# A fitted model's guesses for materials that may not exist

With ML-r²SCAN, we obtain for the nickel arsenide Ni3As [I-4] a bulk modulus of 191 GPa.
Calculations on Zr2Ta4Ni6Pd intermetallic [R-3m] with ML-r2SCAN, from the Fermi surface yield a mean plasma frequency of 2.66 eV.
Calculations on a vacancy on the Nb sublattice in NbSi4N7 [F-43m] with ML-r2SCAN with HSE06 band edges (remark: further charges may be stable) yield a transition level above valence band (+1/0) of 1.28 eV.
With ML-HSE06 + SOC, we obtain for In0.9375Ga0.0625As/In0.3125Ga0.6875As0.25Sb0.75 on InAs0.625P0.375(001) (remark: this method failed a lab check) an electron barrier from the first layer into the second of 0.59 eV.
Calculations on 1L MoSi2N4 in contact with TaC(100) with ML-r2SCAN+rVV10 with HSE06 band edges (remark: this method failed a lab check) yield an electron barrier of 0.01 eV.
Calculations on the zinc indium fluoride ZnInF3 [P6_3/mmc] with ML-r²SCAN yield an energy of formation of -2.28 eV/atom.
Calculations on CSnO4 [I41/a] with ML-PBEsol yield a shear modulus of 67 GPa.
With ML-r²SCAN, we obtain for CuAl on InAlAs2(110) an interface energy of 1.03 J/m².
With ML-r²SCAN, we obtain for a (010)-oriented surface of lanthanum yttrium chromium oxide LaYCrO6 [Cc] a surface energy of 0.72 J/m2.
Calculations on MgGa3Bi2Pd3 intermetallic [P-3m1] with ML-r²SCAN yield a phonon-limited resistivity at 300 K of 28.2 μΩ cm.
With ML-r2SCAN on a learned potential's paths, we obtain for In migration by the interstitial mechanism in Sr3InGa2P5 [R3] (charge: 3, path: the easiest) a migration barrier of 0.53 eV.
Calculations on Cu2Sc3PdO8 [R-3m] with ML-HSE06 yield a predicted band gap of 0.00 eV.